Estimates for ideal, clean interfaces

surrogate r²SCAN+rVV10 gives a film of α-MoGe$_{2}$(001) on half-Heusler ZrCoBi(110) (remark: this method failed a lab check: work of separation) an ideal work of separation (W$_{sep}$) of 2.76 J m⁻².
surrogate r²SCAN+rVV10 predicts that a film of L12 VRh$_{3}$(100) on cubic LaNi$_{2}$(110) has an ideal work of separation (W$_{sep}$) of 3.88 J m⁻².
surrogate r²SCAN+rVV10 predicts that a film of C15 HfMo$_{2}$(100) on hexagonal Ho(10$\bar{1}$0) has an ideal work of separation (W$_{sep}$) of 3.62 J m⁻².
surrogate r²SCAN+rVV10 gives a film of bcc Na(110) on cubic KMgF$_{3}$(110) (remark: this method failed a lab check: work of separation) an ideal work of separation (W$_{sep}$) of 0.43 J m⁻².